According to ML-r²SCAN with HSE06 band edges, interstitial O in Ba3Nb2O2(AsO4)4 [P-1] (in the growth that favours it most) (remark: further charges may be stable) has an energy of defect formation with the Fermi level at the gap centre of 2.09 eV. At the ML-r²SCAN with HSE06 band edges level, a substitutional Cr impurity at the Hf site in Hf2ON2 [P1, no. 1] (in the growth limit that most favours this defect) (remark: further charges may be stable) shows an energy of defect formation with the Fermi level at the gap centre of 2.29 eV. At the ML-r²SCAN with HSE06 band edges level, Br on O's site in GeB9Sb3O20 [Cm] (in the growth that favours it most) (remark: further charges may be stable) shows an energy of defect formation with the Fermi level at the gap centre of 2.19 eV. According to ML-r²SCAN with HSE06 band edges, a Si monovacancy in MgCu2SiTe2S2 [C2, no. 5] (in the growth limit that most favours this defect) (remark: further charges may be stable) has an energy of defect formation with the Fermi level at the gap centre of 2.78 eV.